Machine-learning estimates, not calculations

[ML-predicted r²SCAN+rVV10] Fd-3m MgCu2 (110)/I4/mmm Ca4Bi2O (001) (remark: this method failed a lab check: work of separation): work of separation = 1.3 J/m²
[ML-predicted r²SCAN+rVV10] P6_3/mmc Zr (10-11)/Pnma CaZrO3 (001) (remark: this method failed a lab check: work of separation): work of separation = 2.2 J/m²
[ML-predicted r²SCAN+rVV10] Pm-3m TiRu (110)/F-43m TaRuSb (110) (remark: this method failed a lab check: work of separation): work of separation = 4.8 J/m²
[ML-predicted r²SCAN+rVV10] Pbcn Rh2S3 (100)/I4/m Ba2CaWO6 (001): work of separation = 1.2 J/m²
[ML-predicted r²SCAN+rVV10] Pm-3m KMgF3(110) on P-4m2 Ga2AsP(112) [zincblende (110)]: work of separation = 0.8 J/m²
[ML-predicted r²SCAN+rVV10] P4_2/mnm TaO2 (100)/Pnma SrCaSn (001) (remark: this method failed a lab check: work of separation): work of separation = 1.1 J/m²
[ML-predicted r²SCAN+rVV10] P6_3/mmc Er (10-10)/P2_1/m ZrTe3 (001): work of separation = 2.2 J/m²
[ML-predicted r²SCAN+rVV10] P4/mmm PdHg(101) on R-3m CaUO4(01-12) (remark: this method failed a lab check: work of separation): work of separation = 0.6 J/m²
[ML-predicted r²SCAN+rVV10] Rh (001) on a Li3PO4 (110) substrate (remark: this method failed a lab check: a work of adhesion's change between two substrates): work of separation = 0.7 J/m²
[ML-predicted r²SCAN+rVV10] Fm-3m LuS (100)/P-3m1 AgScSe2 (10-14) (remark: this method failed a lab check: work of separation): work of separation = 1.4 J/m²
[ML-predicted r²SCAN+rVV10] I4/mmm TiGa3 (112)/Pm-3n Nb3Te (110): work of separation = 4.3 J/m²
[ML-predicted r²SCAN+rVV10] P4/nmm LaSF (001)/I-42m Cu2ZnSiTe4 (001): work of separation = 0.9 J/m²
[ML-predicted r²SCAN+rVV10] R-3 Mo3Te4 (11-20)/Fm-3m ScSe (100): work of separation = 0.7 J/m²
[ML-predicted r²SCAN+rVV10] Pmmn Ag3Sn (100)/P-6m2 InSe (0001) (remark: this method failed a lab check: work of separation): work of separation = 0.4 J/m²
[ML-predicted r²SCAN+rVV10] P4_2/ncm AuBr (001)/P4_2/mbc PdSe (001): work of separation = 0.4 J/m²
[ML-predicted r²SCAN+rVV10] P4_2/mnm GeO2 (110)/F-43m NbRuSb (110): work of separation = 1.9 J/m²